Approximate values: calculated results with some random noise added.

Note on the BaF$_{2}$(110)/Ag$_{3}$AsS$_{3}$(11$\bar{2}$0) heterojunction: conduction band discontinuity ΔE$_{c}$ (positive if higher in BaF$_{2}$) with approximate r²SCAN+rVV10 with HSE06 band edges is 2.4 eV.
Evaluating the energy change on moving the impurity from the interior of InP to the interior of In$_{0.5}$Ga$_{0.5}$As for S_As or S_P at the In$_{0.5}$Ga$_{0.5}$As/InP(001) interface (1.43×10¹⁴ per cm²) with approximate HSE06 gives -0.09 eV.
The approximate r2SCAN three-dimensional diffusion barrier (upper limit) for La migration by the interstitial mechanism in HfZrO4 (Pc, ordered ferroelectric, charge +3) (remark: r2SCAN's barrier changed by -0.43 eV from the smaller supercell to the larger, so it may not be converged in the cell's size; In r2SCAN a form with the displaced host atom further from the guest, or the host further rearranged, lies up to 0.4 eV below the lowest compact form; The r2SCAN search in 96 sites also met a path whose top is at only about 2.9 eV; The lowest form's or the saddle's largest moves, in the smaller cell and then in HSE06, add up to over 0.8 Å, so HSE06's value is less sure) is about 4.9 eV.
For antimony diffusing interstitially in ordered Si$_{0.5}$Ge$_{0.5}$ (F$\bar{4}$3m, ordered zinc-blende, q=-1), the migration energy for two-dimensional diffusion in the (1 $\bar{1}$ $\bar{1}$) plane at the approximate r2SCAN level of theory is 1.08 eV.
